Estimated by a model fitted to DFT

Crystal; Theory; Work of separation [J/m2]
film of ScB2(0001) on TbMg(100); ML-estimated r2SCAN+rVV10; 3.99
Im-3m Ta(110) on Pm-3n V3Si(100); ML-estimated r2SCAN+rVV10; 4.61